Estimates, from a fitted model

ML-estimated a lattice parameter [Å]
GdSnAl4 (Fd-3m, cubic), 7.15
YTi20V2 (Fd-3m, cubic), 9.81
PrNiAs (P6_3/mmc, hexagonal), 4.097
Hg(ScS2)2 (Fd-3m), 10.70
Sr3CoNbSe7 (I4/mmm, tetragonal), 10.25
ZrSiNi4 (F-43m, cubic), 6.86
KScSe2 (R-3m, rhombohedral), 3.984
CoSi2S2(OF)6 (R-3), 6.71